ML estimates for possibly hypothetical materials (not simulated directly):

We ran ML-r2SCAN with HSE06's shift on amorphous Co96Nb4 oxide (remark: a learned potential made the glass; this method failed a lab check) and found that its predicted optical band gap (Tauc) is 3.65 eV.

We ran ML-r2SCAN+rVV10 on a (110)-oriented C$_5$H$_4$BrNO$_3$ surface (space group Pna2$_1$) and found that its VBM depth below vacuum is 6.28 eV.

We ran ML-r2SCAN with HSE06 band edges on diamond (110) contacted by Ta$_2$AlC (remark: this method failed a lab check) and found that its E$_c$ − E$_F$ at the interface is 4.43 eV.

We ran ML-r2SCAN+rVV10 on amorphous Zn74Sr26 oxynitride with 23% N (remark: a learned potential made the glass) and found that its elastic modulus (E) is 74 GPa.

When Y$_2$HfSe$_5$ (space group Cmcm) is calculated with ML-HSE06, the predicted energy gap is 2.09 eV.

We ran ML-r²SCAN on DyFeBe (space group P6$_3$/mmc) and found that its bulk modulus B is 76 GPa.

We ran ML-r2SCAN+rVV10 on the vanadium nitride (100)/ML hafnium disulfide contact and found that its work of adhesion W$_{adh}$ for rigid separation is 0.75 J/m2.

We ran ML-r2SCAN+D3 on amorphous Ge20Ga13S57Te10 (remark: a learned potential made the glass) and found that its formation energy is -0.34 eV atom⁻¹.

When Sc2Zn3As (space group Fmmm) is calculated with ML-r²SCAN, the plasma frequency is 3.20 eV.

We ran ML-r²SCAN on an Au$_3$Zn gate on a-ZrO$_2$, with 2 interfacial O atoms per nm² (remark: a learned potential made the glass) and found that its work of adhesion W$_{ad}$ for rigid separation is 2.24 J/m2.

When amorphous Zn83Zr12Si5 oxynitride with 50% N is calculated with ML-r2SCAN+rVV10 (remark: a learned potential made the glass), the mass density is 5.34 g/cm³.

We ran ML-DD-r2SCANH with spin-orbit coupling on Zn2SiO4 (space group Fd-3m) and found that its predicted energy gap is 6.08 eV.